Estimates, from a fitted model

ML-estimated band gap [eV]
SrLuPbN3: 1.29
SrMg$_{1.98}$Ca$_{0.02}$Sb$_{2}$: 1.27
EuHgSiS$_{4}$ [Ama2, no. 40]: 2.46
Nb$_{0.3}$Fe$_{0.7}$S$_{2}$: 0.90
Pb$_{1.92}$Ca$_{0.08}$SnNbO$_{6.5}$: 3.30
Al$_{0.16}$Ga$_{0.84}$P: 2.30
Mg$_{0.1}$Ca$_{0.9}$O: 6.76
LaSe$_{0.06}$S$_{1.94}$: 2.31
Sb$_{0.8}$Bi$_{0.2}$AuCl$_{6}$: 2.12
Nd$_{3}$W(IO$_{2}$)$_{3}$: 2.69
Ga3S4: 2.91
ZnBiTe$_{3}$: 0.54
As$_{2}$O$_{3.75}$S$_{1.25}$: 3.81
K$_{3}$Nb$_{2}$Ag$_{3}$S$_{8}$: 2.34
ordered Na$_{0.5}$Cs$_{0.5}$MnP: 1.06
K$_{0.6}$Na$_{0.4}$YTe$_{2}$O$_{6}$: 3.88